Surrogate-model predictions

When a ThCl4(101) [I4_1/amd]/TaBO4(110) [I4_1/amd] stack is calculated with estimated r²SCAN+rVV10, the work of separation is 0.4 J m-2. We ran estimated r²SCAN+rVV10 on a Nb5Se4(110) [I4/m]/Ru(10-10) [P6_3/mmc] stack and found that its work of separation is 2.76 J m-2. We ran estimated r²SCAN+rVV10 on Fm-3m Ir(111) on P4/nmm LaOF(101) (remark: this method failed a lab check: work of separation) and found that its work of separation is 1.26 J m-2. When a TiAl(101) [P4/mmm]/VP(10-10) [P6_3/mmc] stack is calculated with estimated r²SCAN+rVV10, the work of separation is 3.26 J m-2. When an Y2C3(100) [I-43d]/Au(100) [Fm-3m] stack is calculated with estimated r²SCAN+rVV10, the work of separation is 2.48 J m-2. When a Nb4AlC3(0001) [P6_3/mmc]/Li(100) [Im-3m] stack is calculated with estimated r²SCAN+rVV10, the work of separation is 1.97 J m-2. We ran estimated r²SCAN+rVV10 on a MgPd(110) [Pm-3m]/ZnS(110) [F-43m] stack (remark: this method failed a lab check: work of separation) and found that its work of separation is 1.15 J m-2. When Pm-3m MgAg(110) on Fm-3m HgF2(110) is calculated with estimated r²SCAN+rVV10 (remark: this method failed a lab check: work of separation), the work of separation is 3.84 J m-2.